Estimated by a model fitted to DFT

{"formula": "β-Si₃N₄", "case": "defect pair of a S-on-N substitution and a Nb-on-Si substitution", "xc": "ML-estimated HSE06", "remark": "shallow levels aren't counted", "(2+/+) charge transition level below the CBM [eV]": 3.63}